Surrogate-model predictions

Crystal	Method	Work per unit area to separate the interface into two free surfaces [J m-2]
Fm-3m Au(111) on Pm-3m ScPt3(100)	surrogate r2SCAN+rVV10	3.17
CuAlS<sub>2</sub>(101)/CaSnF<sub>6</sub>(01-12)	surrogate r2SCAN+rVV10	0.8